Machine-learning estimates, not calculations

| formula | theory | remark | result |
|---|---|---|---|
| W(110) on K-ended KMgF3(001) (cubic perovskite structure) | surrogate r²SCAN+rVV10 | this method failed a lab check: a work of adhesion's change between two substrates | work of interfacial separation per unit area 0.31 J/m2 |
| I41md TaAs(103)/P21/m HfS3(001) interface | surrogate r²SCAN+rVV10 | this method failed a lab check: work of separation | interface separation energy 0.58 J/m2 |
| Pbcm CaNb2O4(010) on P3121 GeO2(10-10) | surrogate r²SCAN+rVV10 | - | interface separation energy 2.2 J/m2 |
| Fm-3m TaN(100)/Pnma LaAsTe(101) interface | surrogate r²SCAN+rVV10 | this method failed a lab check: work of separation | interface separation energy 1.03 J/m2 |